Estimated by a model fitted to DFT

At the ML-predicted r2SCAN+rVV10 level, a film of RbAlF4(001) (P4/mbm) on Cu2ZnGeS4(001) (I-42m) shows an interfacial work of separation of 0.23 J m⁻². At the ML-predicted r2SCAN+rVV10 level, a film of Ag(110) (Fm-3m) on Zr3Te(110) (I-4) shows an interfacial work of separation of 3.11 J m⁻². According to ML-predicted r2SCAN+rVV10, a film of Pd(100) (Fm-3m) on V8N(100) (P42/mnm) has an interfacial work of separation of 5.35 J m⁻². According to ML-predicted r2SCAN+rVV10, a film of Co2Si(101) (Pnma) on RbSmSe2(10-14) (R-3m) (remark: this method failed a lab check: work of separation) has an interfacial work of separation of 1.5 J m⁻². At the ML-predicted r2SCAN+rVV10 level, P63/mmc Ti2GaC(0001) on Pnma Pt2Ge3(100) shows an interfacial work of separation of 4.38 J m⁻². At the ML-predicted r2SCAN+rVV10 level, a film of InTe(111) (Fm-3m) on C(0001) (P63/mmc) shows an interfacial work of separation of 0.33 J m⁻². At the ML-predicted r2SCAN+rVV10 level, P63/mmc Ta3AlC2(0001) on I4/mmm La2O2Te(103) (remark: this method failed a lab check: work of separation) shows an interfacial work of separation of 1.72 J m⁻². At the ML-predicted r2SCAN+rVV10 level, I4/mmm In(101) on P63/mmc Mo2GaC(10-12) shows an interfacial work of separation of 2.06 J m⁻². According to ML-predicted r2SCAN+rVV10, a film of Cu3Sn(001) (Pmmn) on LaInO3(100) (Pnma) (remark: this method failed a lab check: work of separation) has an interfacial work of separation of 1.22 J m⁻². At the ML-predicted r2SCAN+rVV10 level, a film of Pt3Ge(101) (I4/mcm) on Pt(111) (Fm-3m) shows an interfacial work of separation of 3.62 J m⁻². At the ML-predicted r2SCAN+rVV10 level, a film of TlF(100) (Pbcm) on BN(110) (F-43m) shows an interfacial work of separation of 0.39 J m⁻². At the ML-predicted r2SCAN+rVV10 level, a film of ZrGe(001) (Pnma) on Ti2AlC(0001) (P63/mmc) shows an interfacial work of separation of 3.64 J m⁻². According to ML-predicted r2SCAN+rVV10, a film of CuGaSe2(101) (I-42d) on GeO2(101) (P42/mnm) has an interfacial work of separation of 0.51 J m⁻². At the ML-predicted r2SCAN+rVV10 level, a film of Nb2GaC(0001) (P63/mmc) on BP(111)A (F-43m) (remark: this method failed a lab check: work of separation) shows an interfacial work of separation of 4.5 J m⁻². According to ML-predicted r2SCAN+rVV10, a film of TaS2(0001) (P63/mmc) on YCu5(0001) (P6/mmm) has an interfacial work of separation of 2.22 J m⁻². According to ML-predicted r2SCAN+rVV10, a film of MgCu2(100) (Fd-3m) on Ta(100) (Im-3m) has an interfacial work of separation of 3.46 J m⁻².